Surrogate-model predictions

## monoclinic hafnium dioxide, Al-for-Hf substitution neighboring an interstitial vanadium atom
ML-predicted HSE06 hybrid DFT results
remark: shallow levels aren't counted
transition level ε(-/2-) measured from the VBM: 5.25 eV

## HfZrO4 in Pc, Sc on Hf's site next to interstitial Li, an ordered alloy
ML-predicted HSE06 hybrid DFT results
remark: shallow levels aren't counted
transition level ε(+/0) measured from the VBM: 0.53 eV